Machine-learning estimates, not calculations

{"formula": "monoclinic HfO2", "sg": "P2_1/c, monoclinic", "case": "pair made of the N interstitial and an Y substitutional on Hf", "xc": "ML-predicted HSE06 hybrid DFT", "remark": "shallow levels aren't counted", "(-/2-) defect level above the top of the valence band [eV]": 2.86}